Task: estimate the ML-r2SCAN meta-GGA result for Ti4Zn4GaNi3 [P4/m] (remark: without LO-TO splitting).
Answer: highest-frequency Γ mode without LO–TO splitting 284 cm⁻¹

Task: estimate the ML-r2SCAN meta-GGA result for the ordered Sr<sub>0.5</sub>Ca<sub>0.5</sub>Zn<sub>5</sub>(001) surface [#47].
Answer: surface energy σ 0.93 J/m^2

Q: What does ML-r2SCAN meta-GGA give for the Zn–Ni exchange defect in ZnNiSi [#99] (charge: 0)?
A: The formation energy of a close antisite pair is 0.98 eV.

Task: estimate the ML-r2SCAN meta-GGA result for BiTaS<sub>2</sub> [#194].
Answer: resistivity ρ at 300 K 25.8 μΩ·cm

Task: estimate the ML-r2SCAN with HSE06 band edges result for a native K interstitial (K<sub>i</sub>) in K<sub>3</sub>BeCl<sub>5</sub> [#140] (remark: further charges may be stable).
Answer: trap level E<sub>t</sub> − E<sub>v</sub> (+/0) 6.09 eV

Q: What does ML-r2SCAN meta-GGA give for Co4RhGa5 [P4/mmm]?
A: The ħω_p is 3.90 eV.

Q: What does ML-HSE06 hybrid DFT give for TiGe<sub>6</sub>PbO<sub>16</sub> [#154]?
A: The ΔH<sub>f</sub> is -1.69 eV atom⁻¹.

Q: What does ML-r2SCAN meta-GGA give for the Pr<sub>2</sub>Rh<sub>2</sub>Zn(021) surface [#64]?
A: The work function φ is 2.81 eV.